{"formula": "ordered Hf0.75Zr0.25O2", "sg": "P-1", "case": "scandium at the hafnium position", "xc": "ML-DD-RSH-CAM", "remark": "further charges may be stable", "charge-state transition level (-/0) referenced to the VBM [eV]": 1.5}
{"formula": "MgV2O6 (magnesium metavanadate)", "sg": "C2/m", "xc": "ML-HSE06", "predicted band gap [eV]": 4.2}
{"formula": "Sr3BCNCl2", "sg": "Pnma", "case": "(301) facet", "xc": "ML-r²SCAN", "VBM depth below vacuum [eV]": 3.3}
{"formula": "Rh(111) on LaPO4(001) (monazite structure)", "xc": "ML-r2SCAN+rVV10", "remark": "this method failed a lab check", "interfacial work of separation [J/m²]": 0.9}
{"formula": "Pd3As", "sg": "I-43d", "case": "(110) facet", "xc": "an ML model of the study of adsorption in HSE06 (starting from r2SCAN's structures)", "E_ads(S) from HSE06 [eV]": -0.9}
{"formula": "W2ScLaO8", "sg": "P-1", "case": "(100) facet", "xc": "ML-RPBE", "RPBE-calculated hydrogen adsorption energy ΔE_H* [eV]": 0.3}
{"formula": "Zn(0001) on SrO(001) (rock salt structure)", "xc": "ML-r2SCAN+rVV10", "remark": "this method failed a lab check", "interfacial work of separation [J/m²]": 0.8}
{"formula": "Pt2Te3(0001)/In4Se3(010)", "xc": "ML-r2SCAN+rVV10 with HSE06 band edges", "remark": "this method failed a lab check", "Schottky barrier to the conduction band [eV]": 0.4}
{"formula": "Zn3Tb3K19As4Se11", "sg": "Cmcm", "case": "(001) facet", "xc": "ML-r2SCAN+rVV10", "remark": "4f levels left out", "VBM depth below vacuum [eV]": 2.4}
{"formula": "SrGa4(112) on ZrTe2(0001)", "xc": "ML-r2SCAN+rVV10", "remark": "this method failed a lab check", "interfacial work of separation [J/m²]": 0.6}
{"formula": "MnBeF4", "sg": "P21/c", "xc": "ML-r2SCAN+U", "predicted band gap [eV]": 4.6}
{"formula": "SrH4As2O4", "sg": "C2/c", "case": "(10-1) facet", "xc": "ML-r²SCAN", "surface energy [J/m²]": 0.2}
{"formula": "a-Ti0.6Si0.4O1.71N0.19 on 4H-SiC", "xc": "ML-r2SCAN with hybrid band edges", "remark": "a learned potential made the glass; this method failed a lab check", "CBM of Ti0.6Si0.4O1.71N0.19 relative to 4H-SiC [eV]": 0.2}
{"formula": "C4H12F3BiN2O4S", "sg": "P-1", "xc": "ML-r2SCAN+rVV10", "rigidity modulus [GPa]": 11}
{"formula": "TiCu2Al on BP(001)", "xc": "ML-r2SCAN with HSE06 band edges", "remark": "this method failed a lab check", "Schottky barrier to the conduction band [eV]": 1.0}
{"formula": "DyH2(111)/Cu2HgSiS4(010)", "xc": "ML-r2SCAN+rVV10 with HSE06 band edges", "remark": "this method failed a lab check; 4f levels left out", "Schottky barrier to the conduction band [eV]": 0.3}